Estimates for ideal, clean interfaces

- Hf (0001) on a B-terminated aluminium diboride-structured MgB₂ (0001) substrate: ML-estimated r2SCAN+rVV10 (remark: this method has passed no lab check, and failed one on pairs that react) work of separation 7.71 J/m²